Machine-learning estimates, not calculations

According to surrogate r²SCAN+rVV10, PtS(100) deposited on CaCl2(100) has a work of separation of 0.5 J/m². At the surrogate r²SCAN+rVV10 level, Mo3Te4(10-11) deposited on Os(10-10) shows a work of separation of 2.02 J/m². According to surrogate r²SCAN+rVV10, A15 W(110) deposited on Pt3Ge2(100) has a work of separation of 4.69 J/m². At the surrogate r²SCAN+rVV10 level, Mg(10-11) deposited on BaMg2Bi2(10-11) (remark: this method failed a lab check: work of separation) shows a work of separation of 0.68 J/m². According to surrogate r²SCAN+rVV10, P4/mmm Sr2Nb5O9(001) on I4/mmm Rb2HgO2(001) (remark: this method failed a lab check: work of separation) has a work of separation of 1.75 J/m². According to surrogate r²SCAN+rVV10, NaBr(100) deposited on RbHoS2(0001) has a work of separation of 0.16 J/m². At the surrogate r²SCAN+rVV10 level, Zr(10-11) deposited on ScN(100) (remark: this method failed a lab check: work of separation) shows a work of separation of 2.54 J/m². At the surrogate r²SCAN+rVV10 level, YPt3(110) deposited on PbI2(0001) [4H polytype] (remark: this method failed a lab check: work of separation) shows a work of separation of 1.11 J/m². At the surrogate r²SCAN+rVV10 level, F-43m ScNiSb(110) on Fm-3m BaF2(110) shows a work of separation of 1.03 J/m². According to surrogate r²SCAN+rVV10, Cmcm KCuO2(010) on P-31m PbSb2O6(10-12) has a work of separation of 0.76 J/m². According to surrogate r²SCAN+rVV10, V3Si(100) deposited on CuCrO2(1-102) (remark: this method failed a lab check: work of separation) has a work of separation of 2.14 J/m². According to surrogate r²SCAN+rVV10, Ru2Si(010) deposited on Sr3SnO(110) has a work of separation of 1.39 J/m². According to surrogate r²SCAN+rVV10, F-43m CdS(110) on F-43m CuI(100) has a work of separation of 0.39 J/m². At the surrogate r²SCAN+rVV10 level, Ru(0001) deposited on YNi2(111) shows a work of separation of 3.82 J/m². According to surrogate r²SCAN+rVV10, Tm(0001) deposited on GeS(100) (remark: this method failed a lab check: work of separation) has a work of separation of 2.46 J/m². According to surrogate r²SCAN+rVV10, I41/amd In2S3(001) on I4/mmm Ba4Sb2O(001) has a work of separation of 0.87 J/m².